A fitted model's guesses (not calculations)

ML-r2SCAN+D3 run on a-Ga0.21Ge0.1Si0.25Te0.06Se0.38 (remark: a learned potential made the glass) finished: formation energy = -0.3 eV/atom
ML-r2SCAN run on amorphous silicon magnesium oxynitride (Mg/(Si+Mg) = 0.11, N/(N+O) = 0.16) (remark: a learned potential made the glass) finished: formation energy = -2.6 eV/atom
ML-r2SCAN run on amorphous Ge60Al33Ti7 oxide (remark: a learned potential made the glass) finished: formation energy = -2.5 eV/atom
ML-r2SCAN run on a-Si0.48La0.47Ta0.05O1.79 (remark: a learned potential made the glass) finished: formation energy = -3.3 eV/atom
ML-r2SCAN run on a-La0.48Ti0.41Si0.11O1.76 (remark: a learned potential made the glass) finished: formation energy = -3.3 eV/atom
ML-r2SCAN+D3 run on a-Ir0.1As0.07Sb0.29Te0.42Se0.12 (remark: a learned potential made the glass) finished: formation energy = -0.2 eV/atom
ML-r2SCAN+D3 run on amorphous As41Sb10Te37Se12 (remark: a learned potential made the glass) finished: formation energy = 0.1 eV/atom
ML-r2SCAN run on amorphous silicon aluminum oxynitride (Al/(Si+Al) = 0.22, N/(N+O) = 0.07) (remark: a learned potential made the glass) finished: formation energy = -2.8 eV/atom
ML-r2SCAN run on a-Si0.66Al0.28Ta0.06O1.89 (remark: a learned potential made the glass) finished: formation energy = -2.9 eV/atom
ML-r2SCAN+D3 run on a-Ge0.18Si0.06As0.21Te0.22Se0.33 (remark: a learned potential made the glass) finished: formation energy = 0.0 eV/atom
ML-r2SCAN run on amorphous scandium aluminum magnesium oxynitride (Al/(Sc+Al+Mg) = 0.41, Mg/(Sc+Al+Mg) = 0.16, N/(N+O) = 0.08) (remark: a learned potential made the glass) finished: formation energy = -3.1 eV/atom
ML-r2SCAN+D3 run on a-Ge0.21Te0.29Se0.5 (remark: a learned potential made the glass) finished: formation energy = -0.1 eV/atom
ML-r2SCAN+D3 run on a-Ge0.21Si0.33Te0.17Se0.29 (remark: a learned potential made the glass) finished: formation energy = -0.1 eV/atom
ML-r2SCAN+D3 run on a-Ge0.42Te0.58 (remark: a learned potential made the glass) finished: formation energy = 0.0 eV/atom
ML-r2SCAN+D3 run on a-Si0.35As0.27Te0.15Se0.23 (remark: a learned potential made the glass) finished: formation energy = -0.1 eV/atom
ML-r2SCAN+D3 run on a-Ge0.14Si0.13S0.73 (remark: a learned potential made the glass) finished: formation energy = -0.3 eV/atom